Estimated by a model fitted to DFT

formula & space group & case & method & remark & result \\
\hline
4H-SiC & P63mc & Be_Si substitutional defect directly beside Bi on the Si sublattice & surrogate HSE06 & shallow levels aren't counted & E(0/-1) − E_VBM 0.67 eV \\
fluorite-type NiSi2 & - & S(Ni) diffusing via V(Ni) & estimated r2SCAN & - & migration barrier 2.65 eV \\
zinc-blende SiGe & F$\bar{4}$3m & defect pair of N on the Ge site and vanadium on the Si site, alloy with ordered site occupancy & surrogate HSE06 & - & binding energy (positive = bound) for E$_F$ at the VBM 0.67 eV \\
wurtzite GaN & P63mc & Al on the Ga sublattice and the N-on-Ga substitution side by side & estimated HSE06 & - & complex binding energy, Al_Ga(0) + N_Ga(+1) → Al_Ga–N_Ga(+1) 0.13 eV \\
HfO2 & Pca21 & Lu hopping via vacancies, polar orthorhombic, on Hf's site, paired with a vacancy of Hf, charge -5 & ML-estimated r2SCAN & - & migration barrier 2.86 eV \\
HfSiO4 & I41/amd & complex of Al at a Hf site and interstitial H & surrogate HSE06 & - & binding energy of the neutral pair 6.33 eV \\
fluorite CaF2 & - & nearest-neighbour pair of Ta on the Ca sublattice and interstitial Ni & ML-predicted HSE06 & shallow levels aren't counted & ε(0/-1) referenced to the valence band edge 8.15 eV \\
InGaZnO4 & P2/m & nearest-neighbour configuration of Sb occupying one Zn site and the Sn-on-Ga substitution, an ordered alloy & ML-predicted HSE06 & shallow levels aren't counted & transition level above valence band (+4/+2) 1.73 eV \\
hexagonal La2O3 & - & interstitial Au with charge +3 & ML-estimated r2SCAN & - & hopping barrier for long-range diffusion 1.42 eV \\
zinc-blende GaSb & - & Sc_Ga-Li_i pair & ML-HSE06 & - & binding energy for all-neutral constituents 0.09 eV \\
Si2N2O & - & interstitially diffusing F carrying total charge +1, orthorhombic & ML-estimated r2SCAN & - & rate-limiting migration barrier 1.42 eV \\
c-BN & - & vacancy of N next to interstitial Fe & estimated HSE06 & - & Fermi-level-dependent binding energy at mid-gap 1.82 eV \\
sapphire (Al2O3) & - & Nb at a site normally held by Al in the first coordination shell of H at an interstitial site & ML-estimated HSE06 & shallow levels aren't counted & +1/0 level relative to the VBM 4.7 eV \\
HfZrO4 & - & Ga_i in the -1 charge state, ordered ferroelectric & ML-estimated r2SCAN & - & migration barrier 1.25 eV \\
cubic BAs & F-43m & Ba on B's site next to interstitial B & surrogate HSE06 & - & binding energy (positive if they attract) (Fermi level at the conduction band's bottom) 0.25 eV \\
GeO2 & P42/mnm & interstitially diffusing S in charge state +2, rutile & ML-HSE06 & - & migration enthalpy 1.5 eV \\
CuAu-type InGaAs2 & - & complex of a La_In substitution and a rhenium atom occupying an indium site, an ordered alloy & surrogate HSE06 & shallow levels aren't counted & location of ε(+1/0) above the valence band edge 0.53 eV \\
zinc-blende GaP & F-43m & 1NN complex of one Fe atom in place of a host Ga atom with In at a site normally held by Ga & ML-predicted HSE06 & - & binding energy (positive if they attract) (between neutral defects) 0.07 eV \\
tetragonal SrTiO3 & - & fluorine replacing an oxygen atom paired with an extra, interstitial iron atom & ML-HSE06 & shallow levels aren't counted & +2/+1 thermodynamic level (from VBM) 3.18 eV \\
MgO & Fm-3m & As on the Mg site paired with a Be_i interstitial & ML-estimated HSE06 & shallow levels aren't counted & energy of the +5/+4 transition above the valence band top 1.39 eV \\
α-quartz SiO2 & - & nearest-neighbour configuration of one As atom in place of a host Si atom and the Fe interstitial & estimated HSE06 & - & association energy for As_Si(+1) + Fe_i(+1) → As_Si–Fe_i(+2) -1.18 eV \\
baddeleyite (ZrO2) & - & complex of the Sb-on-Zr substitution and the Zr vacancy at nearest-neighbour separation & ML-predicted HSE06 & - & energy released by the reaction Sb_Zr(+1) + v_Zr(0) → Sb_Zr–v_Zr(+1) 0.23 eV \\
zinc-blende CdTe & F-43m & Sc at a site normally held by Cd and the Mn interstitial on neighbouring sites & surrogate HSE06 & shallow levels aren't counted & E(+1/0) − E_VBM 1.49 eV \\
cubic diamond (C) & - & complex of substitutional Si on the C site and Pt substituting for C at nearest-neighbour separation & surrogate HSE06 & shallow levels aren't counted & distance of the +2/+1 level below the conduction band 4.8 eV \\
Y2O3 & Ia-3 & vacancy-assisted Lu on Y sites (with V_Y) in the -3 charge state, bixbyite & ML-predicted r2SCAN & - & migration energy 2.91 eV \\
fluorite ceria & - & defect pair of an interstitial Ni atom and an interstitial vanadium atom & ML-predicted HSE06 hybrid DFT & - & binding energy (positive if they attract) (Ni_i(+1) + vanadium_i(+2) → Ni_i–vanadium_i(+3)) 0.3 eV \\
2H-MoS2 & P63/mmc & In_Mo-Sr_Mo complex & ML-predicted HSE06 & - & binding energy (positive if they attract) (between neutral defects) 0.88 eV \\
β-Ga2O3 & C2/m & interstitial Be next to interstitial vanadium (V, which isn't a vacancy) & estimated DFT-HSE06 & shallow levels aren't counted & transition level above valence band (+4/+3) 2.55 eV \\
germanium & - & O interstitial beside a Mn interstitial & ML-predicted HSE06 & shallow levels aren't counted & ε(+2/+1) referenced to the valence band edge 0.12 eV \\
zinc-blende InP & F-43m & substitutional S on the P site paired with one Na atom in an interstitial position at nearest-neighbour distance & ML-predicted HSE06 & - & defect-pair binding energy for S_P(+1) + Na_i(+1) + 2 e⁻ → S_P–Na_i(0) -0.36 eV \\
diamond cubic Si & - & native Si interstitial next to interstitial vanadium & ML-hybrid DFT (HSE06) & shallow levels aren't counted & (0/-) acceptor level above the valence band 1.1 eV \\
rutile TiO2 & - & Fe_Ti-Ni_i complex & ML-predicted HSE06 & - & binding energy of the complex formed via Fe_Ti(+1) + Ni_i(+2) + h⁺ → Fe_Ti–Ni_i(+4) -0.06 eV \\